Estimates from a network trained on simulations for possibly hypothetical materials.

Within ML-r2SCAN, a neutral vacant N site in Eu4Zn2N (space group I4_1/amd) (N-rich) is found to have a ΔE_f of 2.6 eV.

A neutral vacant S site in Sr4LaAsS4 (space group I4/m) (S-rich) was studied in ML-r2SCAN+rVV10, where its ΔE_f equals 5.2 eV.

A neutral vacant S site in SrAg2S2 (space group P-3m1) (S-rich) was studied in ML-r2SCAN+rVV10, where its ΔE_f equals 2.6 eV.

Within ML-r2SCAN, a neutral Cu vacancy in CuInSnS4 (space group Imma) (Cu-rich) is found to have a ΔE_f of 1.2 eV.

Within ML-r2SCAN, a neutral vacant S site in LiHg2GaS4 (space group I-4) (S-rich) is found to have a ΔE_f of 1.9 eV.

Within ML-r2SCAN, a neutral vacant B site in BRh (space group Pm-3m) (B-rich) is found to have a ΔE_f of -0.6 eV.

Within ML-r2SCAN, a neutral vacant O site in C20H18O (space group P-1) (O-rich) is found to have a ΔE_f of 3.4 eV.

Within ML-r2SCAN, a neutral vacant Ag site in Zr2AgGe (space group P2_1/m) (Ag-rich) is found to have a ΔE_f of 1.2 eV.

A neutral O vacancy in Li2HfMoO6 (space group R3) (O-rich) was studied in ML-r2SCAN, where its ΔE_f equals 4.6 eV.

A neutral vacant Cu site in Cu5Bi3 (space group Pnma) (Cu-rich) was studied in ML-r2SCAN, where its ΔE_f equals -0.2 eV.

A neutral vacant O site in RbCrMo2O8 (space group P-3m1) (O-rich) was studied in ML-r2SCAN+U, where its ΔE_f equals 4.7 eV.

A neutral vacant O site in ScFeMoO6 (space group Pm) (O-rich) was studied in ML-r2SCAN, where its ΔE_f equals 3.2 eV.

Within ML-r2SCAN+rVV10, a neutral vacant S site in PdZrS2 (space group P3m1) (S-rich) is found to have a ΔE_f of 2.6 eV.

Within ML-r2SCAN, a neutral vacant Sn site in LaSn2Ge (space group P4/mmm) (Sn-rich) is found to have a ΔE_f of 0.4 eV.

Within ML-r2SCAN, a neutral vacant Ga site in ScGa5 (space group I4/mcm) (Ga-rich) is found to have a ΔE_f of 0.3 eV.

A neutral vacant Bi site in ZrBi2 (space group I4/mmm) (Bi-rich) was studied in ML-r2SCAN, where its ΔE_f equals 0.9 eV.

A neutral Sb vacancy in CaSbFeVO6 (space group Pc) (Sb-rich) was studied in ML-r2SCAN+U, where its ΔE_f equals 2.1 eV.

Within ML-r2SCAN, a neutral vacant Ir site in Ca5Ir13 (space group P-6m2) (Ir-rich) is found to have a ΔE_f of 0.6 eV.

A neutral B vacancy in Gd3B2RhO9 (space group Pma2) (B-rich) was studied in ML-r2SCAN, where its ΔE_f equals 8.2 eV.

Within ML-r2SCAN, a neutral C vacancy in La6Fe2C (space group P21/c) (C-rich) is found to have a ΔE_f of 0.7 eV.

A neutral N vacancy in Sc4N3H (space group Pm-3m) (N-rich) was studied in ML-r2SCAN, where its ΔE_f equals 4.4 eV.

Within ML-r2SCAN, a neutral C vacancy in Sc5Mn4C10 (space group C2/m) (C-rich) is found to have a ΔE_f of 0.7 eV.

Within ML-r2SCAN, a neutral Ca vacancy in Ca3SnTe5 (space group I-4m2) (Ca-rich) is found to have a ΔE_f of 4.4 eV.

Within ML-r2SCANh, a neutral O vacancy in Ba2MgTeO6 (space group C2/m) (O-rich) is found to have a ΔE_f of 3.7 eV.